Approximate values: calculated results with some random noise added.

The approximate r2SCAN+rVV10 with HSE06 band edges functional places the valence-band edge of the film above that of the substrate for Fm-3m NaH(100) on P3121 AlAsO4(01-12) at about 2.2 eV.
Note on the Pt(Cu) alloy at 500 K: ΔG_seg (bulk → GB) with approximate DFT-r2SCAN is about 0.02 eV.
With the approximate r2SCAN+rVV10 with HSE06 band edges functional, the valence-band edge of the film above that of the substrate for the orthorhombic BiNbO4(010)/cubic Si(110) heterojunction works out to about -2.49 eV.
Density functional theory with approximate r2SCAN (VASP, relaxed, k points: 4) puts the segregation energy E_seg from the bulk for substitutional As on Si site 11 (5 Ti and 2 Si neighbors) in the film of the amorphous Ti0.50Si0.50/Si contact (sample 6) at about -0.10 eV.
The approximate PBE0 functional places the charge-state transition level (−/0) referenced to the VBM for a pair made of Ga incorporated on the Al sublattice and a N interstitial in w-AlN at about 3.39 eV.
For cubic Mo(111)/hexagonal WSe2(0001) (remark: this method failed a lab check: a barrier's change between two metals on one substrate), approximate r2SCAN+rVV10 with HSE06 band edges gives the Schottky barrier to the valence band as about 1.34 eV.
The valence-band edge of the bottom layer above that of the top layer that approximate r2SCAN+rVV10 with HSE06 band edges assigns to PbI2 on HfNCl (remark: this method failed a lab check: barrier for holes) is -0.57 eV.
For amorphous Al0.8Si0.2O0.36N0.83 on 4H-SiC (remark: a learned potential made the glass; this method failed a lab check: barrier for electrons), the conduction-band edge of the insulator above that of the semiconductor at the approximate r2SCAN with hybrid band edges level of theory is 0.6 eV.
In the approximate DFT-HSE06 description of migration of the N interstitial in hexagonal La2O3 (P-3m1, charge state +3), the energy barrier for migration within the (0 0 1) plane is 0.6 eV.
